Estimates for ideal, clean interfaces

crystal & theory & remark & work of separation [J/m²] \\
\hline
film of tetragonal WB(001) on orthorhombic Cu$_3$Sn(100) & ML-estimated r2SCAN+rVV10 & - & 2.93 \\
film of hexagonal FeSn(10$\bar{1}$0) on fcc Pt(110) & ML-estimated r2SCAN+rVV10 & - & 3.76 \\
film of tetragonal TiAl$_3$(001) on tetragonal Ta$_2$B(001) & ML-estimated r2SCAN+rVV10 & - & 4.68 \\
film of cubic PbSe(100) on cubic MgSe$_2$(100) & ML-estimated r2SCAN+rVV10 & - & 0.71 \\
film of D03 LaMg$_3$(110) on cubic Cs$_2$SnCl$_6$(110) & ML-estimated r2SCAN+rVV10 & this method failed a lab check: work of separation & 1.04 \\
film of hexagonal Tb(0001) on rhombohedral RbNdSe$_2$(10$\bar{1}$4) & ML-estimated r2SCAN+rVV10 & this method failed a lab check: work of separation & 1.21 \\
Fm-3m K2O(111) on I4/mmm Th2N2Te(101) & ML-estimated r2SCAN+rVV10 & - & 1.32 \\
film of cubic SrPd$_2$(100) on tetragonal NbAs(001) & ML-estimated r2SCAN+rVV10 & - & 2.96 \\
P4/mmm CoPt(101) on R-3m PtTe(0001) & ML-estimated r2SCAN+rVV10 & - & 1.63 \\
film of tetragonal WSi$_2$(101) on orthorhombic As$_2$O$_5$(110) & ML-estimated r2SCAN+rVV10 & this method failed a lab check: work of separation & 2.9 \\
film of hexagonal BaAg$_5$(0001) on hexagonal Ru(0001) & ML-estimated r2SCAN+rVV10 & - & 2.68 \\
film of cubic PtSn$_2$(110) on half-Heusler TaRuSb(110) & ML-estimated r2SCAN+rVV10 & this method failed a lab check: work of separation & 2.85 \\
film of orthorhombic PtGe$_2$(110) on tetragonal Sr$_2$Nb$_5$O$_9$(001) & ML-estimated r2SCAN+rVV10 & - & 1.22 \\
film of B2 VTc(110) on fcc Ag(100) & ML-estimated r2SCAN+rVV10 & - & 3.06 \\
film of monoclinic MoO$_2$(10$\bar{1}$) on tetragonal Ta$_2$Ni(110) & ML-estimated r2SCAN+rVV10 & - & 4.05 \\
film of tetragonal NbAs(001) on tetragonal PtS(101) & ML-estimated r2SCAN+rVV10 & this method failed a lab check: work of separation & 3.48 \\